Approximate values from a learned model for real and hypothetical materials (not first-principles results)

* KSb0.5Ta0.5O3/KNbO3, strained to SrTiO3 (001): an ML model of a dielectric-dependent hybrid+SOC (remark: this method failed a lab check) CBM of KNbO3 relative to KTa0.5Sb0.5O3 -1.97 eV
* PbHfO3/SrTiO3, strained to LaScO3 (001): an ML model of a dielectric-dependent hybrid+SOC (remark: this method failed a lab check) CBM of SrTiO3 relative to PbHfO3 -0.57 eV
* β-Al0.5Ga1.5O3/β-Al1.25In0.5Ga0.25O3 on β-Al0.75In0.5Ga0.75O3(001): an ML model of a dielectric-dependent hybrid+SOC (remark: this method failed a lab check) CBM of β-Al1.25In0.5Ga0.25O3 relative to β-Al0.5Ga1.5O3 0.16 eV
* β-Ga1.25Al0.75O3/β-AlGa0.5In0.5O3, strained to β-B2O3 (001): an ML model of a dielectric-dependent hybrid+SOC (remark: this method failed a lab check) CBM of β-AlIn0.5Ga0.5O3 relative to β-Al0.75Ga1.25O3 -0.66 eV
* NaSbO3/CaZrO3, strained to KNbO3 (001): an ML model of a dielectric-dependent hybrid+SOC (remark: this method failed a lab check) CBM of CaZrO3 relative to NaSbO3 3.53 eV
* LaSc0.25Ga0.75O3/Ag0.5K0.5TaO3, strained to BaTiO3 (001): an ML model of a dielectric-dependent hybrid+SOC (remark: this method failed a lab check) CBM of K0.5Ag0.5TaO3 relative to LaGa0.75Sc0.25O3 -2.56 eV
* PbHfO3/SrSn0.25Hf0.75O3, strained to La0.5Y0.5Sc0.5Lu0.5O3 (001): an ML model of a dielectric-dependent hybrid+SOC (remark: this method failed a lab check) CBM of SrHf0.75Sn0.25O3 relative to PbHfO3 2.06 eV
* β-AlGaO3/β-Ga2O3, strained to β-Al0.25Ga1.75O3 (001): an ML model of a dielectric-dependent hybrid+SOC (remark: this method failed a lab check) CBM of β-Ga2O3 relative to β-AlGaO3 -0.93 eV
* β-Al0.5In0.25Ga1.25O3/β-In0.5Al1.5O3, strained to β-Al0.25In0.25Ga1.5O3 (−201): an ML model of a dielectric-dependent hybrid+SOC (remark: this method failed a lab check) CBM of β-Al1.5In0.5O3 relative to β-Al0.5In0.25Ga1.25O3 0.74 eV
* β-Al0.25In0.25Ga1.5O3/β-Al1.5In0.25Ga0.25O3, strained to β-Al0.25In0.5Ga1.25O3 (010): an ML model of a dielectric-dependent hybrid+SOC (remark: this method failed a lab check) CBM of β-Al1.5In0.25Ga0.25O3 relative to β-Al0.25In0.25Ga1.5O3 0.90 eV
* β-AlGaO3/β-In0.5Al1.5O3, strained to β-Al0.75Ga1.25O3 (001): an ML model of a dielectric-dependent hybrid+SOC (remark: this method failed a lab check) CBM of β-Al1.5In0.5O3 relative to β-AlGaO3 -0.19 eV
* Sr0.5Ca0.5Hf0.5Sn0.5O3/BaSn0.5Zr0.5O3, strained to Ba0.5Sr0.5HfO3 (001): an ML model of a dielectric-dependent hybrid+SOC (remark: this method failed a lab check) CBM of BaZr0.5Sn0.5O3 relative to Sr0.5Ca0.5Hf0.5Sn0.5O3 0.26 eV
* PbSnO3/LaSc0.5Al0.5O3, strained to LaAl0.5Ga0.5O3 (001): an ML model of a dielectric-dependent hybrid+SOC (remark: this method failed a lab check) CBM of LaAl0.5Sc0.5O3 relative to PbSnO3 2.55 eV
* β-Ga1.25Al0.75O3/β-Al1.25In0.5Ga0.25O3, strained to β-Al1.25Ga0.75O3 (−201): an ML model of a dielectric-dependent hybrid+SOC (remark: this method failed a lab check) CBM of β-Al1.25In0.5Ga0.25O3 relative to β-Al0.75Ga1.25O3 -0.12 eV
* β-In0.25Al0.75YO3/β-Ga1.75Al0.25O3, strained to β-Al0.5In0.25Ga1.25O3 (−201): an ML model of a dielectric-dependent hybrid+SOC (remark: this method failed a lab check) CBM of β-Al0.25Ga1.75O3 relative to β-Al0.75In0.25YO3 -1.53 eV
* Ag0.5K0.5SbO3/Ag0.5Na0.5SbO3, strained to LaAlO3 (001): an ML model of a dielectric-dependent hybrid+SOC (remark: this method failed a lab check) CBM of Na0.5Ag0.5SbO3 relative to K0.5Ag0.5SbO3 0.48 eV
* SrSnO3/La0.5Bi0.5In0.5Y0.5O3, strained to BaTiO3 (001): an ML model of a dielectric-dependent hybrid+SOC (remark: this method failed a lab check) CBM of La0.5Bi0.5In0.5Y0.5O3 relative to SrSnO3 1.25 eV
* β-Al0.75In0.5Ga0.75O3/β-Ga1.5In0.5O3, strained to β-In0.25Ga1.75O3 (001): an ML model of a dielectric-dependent hybrid+SOC (remark: this method failed a lab check) CBM of β-In0.5Ga1.5O3 relative to β-Al0.75In0.5Ga0.75O3 -0.36 eV
* β-Al0.5In0.5GaO3/β-AlGaO3 on β-Ga2O3(−201): an ML model of a dielectric-dependent hybrid+SOC (remark: this method failed a lab check) CBM of β-AlGaO3 relative to β-Al0.5In0.5GaO3 0.73 eV
* SrTi0.75Hf0.25O3/NaSbO3, strained to LaScO3 (001): an ML model of a dielectric-dependent hybrid+SOC (remark: this method failed a lab check) CBM of NaSbO3 relative to SrHf0.25Ti0.75O3 -1.58 eV
* β-Al0.25In0.5Ga1.25O3/β-Al1.25In0.25Ga0.5O3, strained to β-AlGaO3 (001): an ML model of a dielectric-dependent hybrid+SOC (remark: this method failed a lab check) CBM of β-Al1.25In0.25Ga0.5O3 relative to β-Al0.25In0.5Ga1.25O3 0.96 eV
* KTaO3/BaHf0.5Ti0.5O3 on LaAl0.75Lu0.25O3(001): an ML model of a dielectric-dependent hybrid+SOC (remark: this method failed a lab check) CBM of BaHf0.5Ti0.5O3 relative to KTaO3 0.64 eV
* KNb0.25Ta0.75O3/BaGe0.75Hf0.25O3, strained to GdScO3 (001): an ML model of a dielectric-dependent hybrid+SOC (remark: this method failed a lab check) CBM of BaHf0.25Ge0.75O3 relative to KTa0.75Nb0.25O3 0.30 eV
* SrGe0.75Ti0.25O3/LaLu0.25Sc0.75O3, strained to GdScO3 (001): an ML model of a dielectric-dependent hybrid+SOC (remark: this method failed a lab check) CBM of LaSc0.75Lu0.25O3 relative to SrTi0.25Ge0.75O3 2.47 eV